Output of a DFT surrogate for possibly hypothetical materials:

[ML-r²SCAN with HSE06 band edges] ScSi on top of O-terminated diamond(110) (remark: this method failed a lab check): barrier height ΦBn = 2.85 eV
[ML-r²SCAN with HSE06 band edges] TaMoN on top of 4H-SiC(0001) (remark: this method failed a lab check): barrier height ΦBn = 1.16 eV
[ML-r²SCAN with HSE06 band edges] Pt7Cu on AlN(10-10) (remark: this method failed a lab check): barrier height ΦBn = 3.36 eV
[ML-r²SCAN with HSE06 band edges] YCu5 on top of AlN(0001) (remark: this method failed a lab check): barrier height ΦBn = 2.77 eV
[ML-r²SCAN with HSE06 band edges] ScAg on top of β-Ga2O3(-201) (remark: this method failed a lab check): barrier height ΦBn = -0.27 eV
[ML-r²SCAN with HSE06 band edges] Zr3In on top of 4H-SiC(000-1) (remark: this method failed a lab check): barrier height ΦBn = 0.99 eV
[ML-r²SCAN with HSE06 band edges] ScGa3 on top of AlN(0001) (remark: this method failed a lab check): barrier height ΦBn = 2.45 eV
[ML-r²SCAN with HSE06 band edges] Pt2Sn3 on top of AlGaAs2(110) (remark: this method failed a lab check): barrier height ΦBn = 1.04 eV
[ML-r²SCAN with HSE06 band edges] Nb3Ga on top of In2AsP(110) (remark: this method failed a lab check): barrier height ΦBn = -0.08 eV
[ML-r²SCAN with HSE06 band edges] NbRh on top of GaN(10-10) (remark: this method failed a lab check): barrier height ΦBn = 0.80 eV
[ML-r²SCAN with HSE06 band edges] Er3Si5 on top of β-Ga2O3(100) (remark: this method failed a lab check; 4f levels left out): barrier height ΦBn = 0.01 eV
[ML-r²SCAN with HSE06 band edges] Tl on α-Ga2O3(0001) (remark: this method failed a lab check): barrier height ΦBn = 1.49 eV
[ML-r²SCAN with HSE06 band edges] ScSn2 on β-Ga2O3(001) (remark: this method failed a lab check): barrier height ΦBn = -0.11 eV
[ML-r²SCAN with HSE06 band edges] YS on top of AlGaN2(0001) (remark: this method failed a lab check): barrier height ΦBn = 1.34 eV
[ML-r²SCAN with HSE06 band edges] CoSn2 on top of AlAs(001) (remark: this method failed a lab check): barrier height ΦBn = 0.96 eV
[ML-r²SCAN with HSE06 band edges] CoIn2 on top of ZnS(001) (remark: this method failed a lab check): barrier height ΦBn = 1.46 eV
[ML-r²SCAN with HSE06 band edges] PdBi2 on top of BeTe(110) (remark: this method failed a lab check): barrier height ΦBn = 1.78 eV
[ML-r²SCAN with HSE06 band edges] NbNi3 on top of GaSb(001) (remark: this method failed a lab check): barrier height ΦBn = 0.41 eV
[ML-r²SCAN with HSE06 band edges] ScIr on top of diamond(110) (remark: this method failed a lab check): barrier height ΦBn = 4.29 eV
[ML-r²SCAN with HSE06 band edges] AuGa on ZnTe(001) (remark: this method failed a lab check): barrier height ΦBn = 1.13 eV
[ML-r²SCAN with HSE06 band edges] Hf2Au on 6H-SiC(0001) (remark: this method failed a lab check): barrier height ΦBn = 0.95 eV
[ML-r²SCAN with HSE06 band edges] Sc3Si5 on top of AlGaN2(0001) (remark: this method failed a lab check): barrier height ΦBn = 1.63 eV
[ML-r²SCAN with HSE06 band edges] ScGa2 on CdZnTe2(001) (remark: this method failed a lab check): barrier height ΦBn = 0.58 eV
[ML-r²SCAN with HSE06 band edges] La2Sn5 on InGaAs2(001) (remark: this method failed a lab check): barrier height ΦBn = -0.34 eV